- ZnxCd1−xSe (x = 0.5)/In0.125Al0.75Ga0.125As0.625Sb0.375 on a (001) In0.75Al0.25As substrate: ML-HSE06 with spin–orbit coupling (remark: this method failed a lab check) ΔEc (In0.125Al0.75Ga0.125As0.625Sb0.375 relative to Zn0.5Cd0.5Se) 0.78 eV
- InxGa1−xAs (x = 0.5625)/ZnxCd1−xS (x = 0.0625) on a (001) InP substrate: ML-HSE06 with spin–orbit coupling (remark: this method failed a lab check) ΔEc (Zn0.0625Cd0.9375S relative to In0.5625Ga0.4375As) 0.14 eV
- GaAs/InxGa1−xP (x = 0.6875) on a (001) In0.5625Al0.4375P substrate: ML-HSE06 with spin–orbit coupling (remark: this method failed a lab check) ΔEc (In0.6875Ga0.3125P relative to GaAs) 0.03 eV
- Ge1−xSnx (x = 0.09375)/Si1−xGex (x = 0.8125) on a (001) InP substrate: ML-HSE06 with spin–orbit coupling (remark: this method failed a lab check) ΔEc (Si0.1875Ge0.8125 relative to Ge0.90625Sn0.09375) 0.15 eV
- Si1−xGex (x = 0.03125)/Si on a (001) Si0.28125Ge0.71875 substrate: ML-HSE06 with spin–orbit coupling (remark: this method failed a lab check) ΔEc (Si relative to Si0.96875Ge0.03125) -0.02 eV
- InxGa1−xAs (x = 0.375)/InP1−xSbx (x = 0.5625) on a (110) GaSb substrate: ML-HSE06 with spin–orbit coupling (remark: this method failed a lab check) ΔEc (InP0.4375Sb0.5625 relative to In0.375Ga0.625As) 0.67 eV
- GaAs0.625Sb0.375/GaAs0.75P0.25 on In0.0625Ga0.9375As(001): ML-HSE06 with spin–orbit coupling (remark: this method failed a lab check) ΔEc (GaAs0.75P0.25 relative to GaAs0.625Sb0.375) 0.02 eV
- In0.375Al0.4375Ga0.1875As/MgSe0.4375Te0.5625 on In0.625Al0.375As(001): ML-HSE06 with spin–orbit coupling (remark: this method failed a lab check) ΔEc (MgSe0.4375Te0.5625 relative to In0.375Al0.4375Ga0.1875As) 0.82 eV
- In0.1875Al0.6875Ga0.125As0.5Sb0.5/InP on a (001) Zn0.75Cd0.25Se substrate: ML-HSE06 with spin–orbit coupling (remark: this method failed a lab check) ΔEc (InP relative to In0.1875Al0.6875Ga0.125As0.5Sb0.5) -0.54 eV
- In0.6875Al0.3125As/Hg0.25Cd0.75S0.375Se0.625 on GaSb(001): ML-HSE06 with spin–orbit coupling (remark: this method failed a lab check) ΔEc (Hg0.25Cd0.75S0.375Se0.625 relative to In0.6875Al0.3125As) -0.34 eV
- Ge/In0.1875Al0.8125As0.625Sb0.375 on a (110) Ge substrate: ML-HSE06 with spin–orbit coupling (remark: this method failed a lab check) ΔEc (In0.1875Al0.8125As0.625Sb0.375 relative to Ge) -0.16 eV
- AlxGa1−xP (x = 0.8125)/Al0.625Ga0.375As0.5Sb0.5 on a (001) In0.25Ga0.75As substrate: ML-HSE06 with spin–orbit coupling (remark: this method failed a lab check) ΔEc (Al0.625Ga0.375As0.5Sb0.5 relative to Al0.8125Ga0.1875P) 0.64 eV
- In0.8125Ga0.1875As0.625Sb0.375/In0.1875Al0.8125As0.1875Sb0.8125 on In0.625Al0.375As(001): ML-HSE06 with spin–orbit coupling (remark: this method failed a lab check) ΔEc (In0.1875Al0.8125As0.1875Sb0.8125 relative to In0.8125Ga0.1875As0.625Sb0.375) 0.91 eV
- InxGa1−xAs (x = 0.0625)/InAs on a (001) GaSb substrate: ML-HSE06 with spin–orbit coupling (remark: this method failed a lab check) ΔEc (InAs relative to In0.0625Ga0.9375As) -0.15 eV
- InxAl1−xAs (x = 0.5625)/In0.5Al0.1875Ga0.3125As0.5Sb0.5 on a (001) GaSb substrate: ML-HSE06 with spin–orbit coupling (remark: this method failed a lab check) ΔEc (In0.5Al0.1875Ga0.3125As0.5Sb0.5 relative to In0.5625Al0.4375As) 0.03 eV
- InxAl1−xP (x = 0.3125)/GaP1−xSbx (x = 0.375) on a (001) GaAs substrate: ML-HSE06 with spin–orbit coupling (remark: this method failed a lab check) ΔEc (GaP0.625Sb0.375 relative to In0.3125Al0.6875P) 0.39 eV
- CdS1−xSex (x = 0.6875)/InAs on a (110) InP substrate: ML-HSE06 with spin–orbit coupling (remark: this method failed a lab check) ΔEc (InAs relative to CdS0.3125Se0.6875) -0.12 eV
- AlxGa1−xP (x = 0.625)/In0.1875Al0.125Ga0.6875P on a (110) GaAs0.5P0.5 substrate: ML-HSE06 with spin–orbit coupling (remark: this method failed a lab check) ΔEc (In0.1875Al0.125Ga0.6875P relative to Al0.625Ga0.375P) 0.28 eV
- ZnxCd1−xSe (x = 0.5625)/AlxGa1−xAs (x = 0.125) on a (001) GaSb substrate: ML-HSE06 with spin–orbit coupling (remark: this method failed a lab check) ΔEc (Al0.125Ga0.875As relative to Zn0.5625Cd0.4375Se) -0.14 eV
- In0.0625Al0.875Ga0.0625Sb/InAs0.9375Sb0.0625 on InAs(110): ML-HSE06 with spin–orbit coupling (remark: this method failed a lab check) ΔEc (InAs0.9375Sb0.0625 relative to In0.0625Al0.875Ga0.0625Sb) -1.30 eV
- ZnxCd1−xSe (x = 0.375)/InxAl1−xAs (x = 0.0625) on a (001) GaAs substrate: ML-HSE06 with spin–orbit coupling (remark: this method failed a lab check) ΔEc (In0.0625Al0.9375As relative to Zn0.375Cd0.625Se) 0.71 eV
- InP1−xSbx (x = 0.4375)/In0.1875Al0.8125As0.125Sb0.875 on a (001) GaAs0.0625Sb0.9375 substrate: ML-HSE06 with spin–orbit coupling (remark: this method failed a lab check) ΔEc (In0.1875Al0.8125As0.125Sb0.875 relative to InP0.5625Sb0.4375) 0.89 eV
- InxAl1−xP (x = 0.5625)/GaAs on a (001) AlAs0.8125P0.1875 substrate: ML-HSE06 with spin–orbit coupling (remark: this method failed a lab check) ΔEc (GaAs relative to In0.5625Al0.4375P) -0.16 eV
- AlAs1−xPx (x = 0.75)/Al0.6875Ga0.3125As0.8125Sb0.1875 on a (110) In0.5Ga0.5P substrate: ML-HSE06 with spin–orbit coupling (remark: this method failed a lab check) ΔEc (Al0.6875Ga0.3125As0.8125Sb0.1875 relative to AlAs0.25P0.75) 0.26 eV
- GaAs/ZnS1−xTex (x = 0.5625) on a (001) Zn0.875Cd0.125Se substrate: ML-HSE06 with spin–orbit coupling (remark: this method failed a lab check) ΔEc (ZnS0.4375Te0.5625 relative to GaAs) 0.54 eV
- GaAs/InxAl1−xP (x = 0.9375) on a (110) InP substrate: ML-HSE06 with spin–orbit coupling (remark: this method failed a lab check) ΔEc (In0.9375Al0.0625P relative to GaAs) 0.33 eV
- In0.5625Ga0.4375As/Zn0.625Mg0.375Se on InP(001): ML-HSE06 with spin–orbit coupling (remark: this method failed a lab check) ΔEc (Zn0.625Mg0.375Se relative to In0.5625Ga0.4375As) 0.76 eV
- Zn0.4375Mg0.5625Se/In0.5Ga0.5P0.75Sb0.25 on InP(110): ML-HSE06 with spin–orbit coupling (remark: this method failed a lab check) ΔEc (In0.5Ga0.5P0.75Sb0.25 relative to Zn0.4375Mg0.5625Se) -0.37 eV
- GaAs1−xPx (x = 0.1875)/HgxMg1−xS (x = 0.25) on a (110) GaAs substrate: ML-HSE06 with spin–orbit coupling (remark: this method failed a lab check) ΔEc (Hg0.25Mg0.75S relative to GaAs0.8125P0.1875) -0.28 eV
- MgS1−xTex (x = 0.25)/In0.375Ga0.625As0.3125P0.6875 on a (001) GaAs substrate: ML-HSE06 with spin–orbit coupling (remark: this method failed a lab check) ΔEc (In0.375Ga0.625As0.3125P0.6875 relative to MgS0.75Te0.25) -0.51 eV
- Ge/Si1−xSnx (x = 0.0625) on a (001) Si0.75Ge0.25 substrate: ML-HSE06 with spin–orbit coupling (remark: this method failed a lab check) ΔEc (Si0.9375Sn0.0625 relative to Ge) -0.44 eV
- GaAs/AlxGa1−xP (x = 0.3125) on a (001) Zn0.875Cd0.125Se substrate: ML-HSE06 with spin–orbit coupling (remark: this method failed a lab check) ΔEc (Al0.3125Ga0.6875P relative to GaAs) 0.03 eV